Neither calculated nor measured, every value below is a machine-learned model's estimate of what the named method would find. Some random noise has been added.

Estimated interfacial work of separation (both surfaces relaxed, impurity retained by the one that binds it more strongly) for the Sb(0001)/W2C(111) (ζ-Fe2N type) junction incorporating 10.9 atoms of titanium per square nanometre (remark: this method has passed no lab check, and failed one on pairs that react) (ML-predicted r2SCAN+rVV10): 3.08 J/m2.
Turning to Sb on O's site next to Te on O's site in hexagonal La2O3 (P-3m1), the ML-predicted HSE06 hybrid DFT pair binding energy (neutral pair from neutral constituents, > 0 is attractive) amounts to -0.2 eV.
Next is Re on Ge's site next to interstitial Au in zinc-blende SiGe (F-43m, an ordered alloy), where ML-predicted HSE06 hybrid DFT puts the binding energy (positive if they attract) (between neutral defects) at about 1.3 eV.
With the ML-predicted HSE06 hybrid DFT functional, the binding energy E$_{b}$ (neutral defects, > 0 is attractive) for the ($\mathrm{F_{i}}$–$\mathrm{Au_{C}}$) defect complex in diamond (carbon) works out to 2.32 eV.
With exchange and correlation described by ML-predicted HSE06 hybrid DFT, the interstitial trapping energy for the defect in diamond-cubic Ge (Fd-3m) made by adding the Mo_i defect to the vacancy-dopant cluster Se3V (remark: all defects neutral) is about 1.67 eV.
ML-predicted r2SCAN meta-GGA puts the relaxed interfacial work of separation for a film of Cu(111) on LiTaO3(10-10) (lithium niobate type) with sulfur at 0.17 monolayer coverage at the interface (remark: not checked against measurements) at 0.3 J/m2.
